# Machine-learning estimates for possibly hypothetical materials (not first-principles results)

Sr2In3Bi3Pd8Au8 in R3m by ML-r2SCAN -> compression modulus 97 GPa
ScTi2Mn in I4/mmm by ML-r2SCAN -> compression modulus 77 GPa